Estimated by a model fitted to DFT

1. Im-3m iron(111)/R-3 chromium triiodide (0001): surrogate r²SCAN+rVV10 (remark: this method failed a lab check: work of separation) work per unit area to separate the interface into two free surfaces 1.1 J/m2
2. I4/mmm MoSi2(001) on Fm-3m Ir2P(110): surrogate r²SCAN+rVV10 work per unit area to separate the interface into two free surfaces 3.8 J/m2
3. P63/mmc BN(0001) on Pnma LaAsTe(101): surrogate r²SCAN+rVV10 work per unit area to separate the interface into two free surfaces 0.3 J/m2
4. Pm-3m SrHg(110)/Pm-3m YMg(100): surrogate r²SCAN+rVV10 work per unit area to separate the interface into two free surfaces 1.5 J/m2
5. Fd-3m YNi$_2$(100)/I4/mmm hafnium dihydride (101): surrogate r²SCAN+rVV10 work per unit area to separate the interface into two free surfaces 2.6 J/m2
6. Fd-3m YNi$_2$(100)/P6$_3$/mmc trititanium aluminide (0001): surrogate r²SCAN+rVV10 work per unit area to separate the interface into two free surfaces 3.8 J/m2
7. Fm-3m Co$_2$FeAl(110)/Pm-3m Pd$_3$Sn(110): surrogate r²SCAN+rVV10 work per unit area to separate the interface into two free surfaces 3.7 J/m2
8. Ti-terminated titanium aluminum carbide 312 (0001) (312 MAX type)–Pt$_3$Sn(111) interface: surrogate r²SCAN+rVV10 (remark: this method has passed no lab check, and failed one on pairs that react) reversible work per unit area to separate the interface into two free surfaces 5 J/m2
9. V(110) on Ru-ended RuSi(111) (caesium chloride structure): surrogate r²SCAN+rVV10 (remark: this method has passed no lab check, and failed one on pairs that react) reversible work per unit area to separate the interface into two free surfaces 4.9 J/m2
10. I41md NbP(001) on Pm-3m NbIr3(111): surrogate r²SCAN+rVV10 work per unit area to separate the interface into two free surfaces 5.1 J/m2
11. zinc tungstate (010) (wolframite type)–lead(001) interface: surrogate r²SCAN+rVV10 (remark: this method failed a lab check: a work of adhesion's change between two substrates) reversible work per unit area to separate the interface into two free surfaces 0.4 J/m2
12. Fm-3m lanthanum bismuthide (100)/I4/m Nb$_4$N$_5$(001): surrogate r²SCAN+rVV10 work per unit area to separate the interface into two free surfaces 1.5 J/m2
13. I4/mcm copper dialuminide (110)/P-6m2 tungsten carbide (11-20): surrogate r²SCAN+rVV10 work per unit area to separate the interface into two free surfaces 3.6 J/m2
14. P6/mmm aluminum diboride (0001)/R-3m RbHoO$_2$(0001): surrogate r²SCAN+rVV10 (remark: this method failed a lab check: work of separation) work per unit area to separate the interface into two free surfaces 0.5 J/m2
15. Pnma Ir$_2$Si(010)/P-3m1 dititanium oxide (01-11): surrogate r²SCAN+rVV10 work per unit area to separate the interface into two free surfaces 4.5 J/m2
16. R-3m RbHoO$_2$(10-14)/P4$_1$2$_1$2 tellurium dioxide (110): surrogate r²SCAN+rVV10 work per unit area to separate the interface into two free surfaces 1.2 J/m2